Machine-learning estimates for materials that may not exist.

At the ML-r2SCAN+rVV10 level, La2Ge3Te6 (C2/m, #12) (remark: without LO-TO splitting) shows a maximum zone-center phonon frequency (no LO-TO splitting) of 167 1/cm. According to ML-r²SCAN, Rb3GdHf2O4As2 (10-1) (C2/m, #12) has an E_surf of 0.45 J m-2. At the ML-r²SCAN level, the (211) surface of SrCu12 (I4/mmm) shows an E_surf of 1.35 J m-2. At the ML-r²SCAN level, cobalt dissolved at low concentration in ω-Ti shows a solution energy relative to the elemental solute of 0.57 eV. At the ML-r²SCAN level, In4S3 (Pnnm, #58) shows a predicted E_gap of 0.79 eV. At the ML-r2SCAN with HSE06 band edges level, Si_Ga in Lu3Ga5O12 garnet (in the growth that favours it most) (remark: further charges may be stable) shows a defect formation energy at mid-gap of -1.26 eV. At the ML-r2SCAN+rVV10 level, Ag(111) on Al2SiO5(001) (andalusite structure) (remark: this method failed a lab check) shows an interfacial work of separation of 0.68 J m-2. At the ML-r²SCAN level, HfNbNi2 (10-1) (C2/m, #12) shows a work function φ of 4.00 eV. At the ML-r²SCAN level, Cr5Au3 (110) (I4/mcm, #140) shows an E_surf of 1.44 J m-2. At the ML-HSE06 level, SrCa2(OH)F5 (P3m1, #156) shows a predicted E_gap of 7.12 eV. At the ML-r²SCAN level, Zr2NpTcO9 (C2/m, #12) shows a bulk elastic modulus of 183 GPa. At the ML-r²SCAN level, Pb4Sn2AlAsO13 (P21, #4) (temperature: 300) shows a r2SCAN-BTE orientationally averaged lattice thermal conductivity at room temperature in the isotopically pure limit of 1.13 W/mK. According to ML-r²SCAN, HoSrO4 (P21/c, #14) has a bulk elastic modulus of 97 GPa. According to ML-r²SCAN, amorphous Ni0.54P0.46 (remark: a learned potential made the glass) has a dens. of 5.93 g/cc. At the ML-HSE06 + spin-orbit coupling level, an InP/In0.25Al0.75P0.625Sb0.375 heterostructure on a (001) InP substrate (remark: this method failed a lab check) shows a conduction band step from InP to In0.25Al0.75P0.625Sb0.375 of 0.43 eV. According to ML-r2SCAN and r2SCAN+rVV10, SrAl4Te7 (Pc, #7) has a high-frequency dielectric constant of 6.43.